Machine-learning estimates, not calculations

Within ML-predicted HSE06, substitutional Mg on the C site directly beside H substituting for Si in 4H-SiC (remark: shallow levels aren't counted) is found to have a ε(+1/0) above the valence band maximum of 0.94 eV. An extra, interstitial Cr atom beside a Ti atom occupying a Hf site in ferroelectric orthorhombic HfO2 was studied in ML-estimated HSE06 (remark: shallow levels aren't counted), where its +1/0 thermodynamic level (from VBM) equals 3.41 eV. The O_i defect with S at a site normally held by O as its nearest neighbour in β-Ga2O3 was studied in ML-estimated HSE06 (remark: shallow levels aren't counted), where its transition level above valence band (+2/0) equals 2.34 eV.